orthorhombic Zn2GaO2N (space group #36), point defect H_{O} | ML-r²SCAN with HSE06 band edges (remark: further charges may be stable) | (+/0) donor level above the valence band 2.52 eV